## cubic zinc telluride (110)/orthorhombic antimony selenide (100) junction
ML-r²SCAN+rVV10 with HSE06 band edges results
VBO (ZnTe − Sb$_{2}$Se$_{3}$): 0.56 eV

## trigonal CsInSnCl$_{6}$ (space group P312)
ML-r²SCAN+rVV10 results
remark: without LO-TO splitting
highest optical phonon frequency at Γ: 271 cm⁻¹

## Hf–Y–O–N glass (30.6 at.% Hf, 7.6 at.% Y, 40.2 at.% O and 21.6 at.% N)
ML-DFT (r2SCAN) results
remark: a learned potential made the glass
static relative permittivity: 22.6

## orthorhombic Ca$_{5}$Ge$_{2}$P$_{6}$ (space group Pbam), (041) surface plane
ML-DFT (r2SCAN) results
surface energy per unit area: 0.73 J/m²